Output of a DFT surrogate for possibly hypothetical materials (not simulated directly).

We ran ML-r²SCAN on a Ni2In3 contact to c-BN (110) and found that its interfacial energy is 3.82 J m-2. We ran ML-r²SCAN on the RaCaSiS4 (001) surface [P21/m, no. 11] and found that its E_surf is 0.35 J m-2. We ran ML-r²SCAN on MgAl5Ga10Pd2C18 [Imm2] and found that its predicted energy gap is 0.00 eV. When P-6m2 InSe(0001) on I4/mmm SrO2(001) is calculated with ML-r²SCAN+rVV10 with HSE06 band edges, the VBO (InSe − SrO2) is 0.49 eV.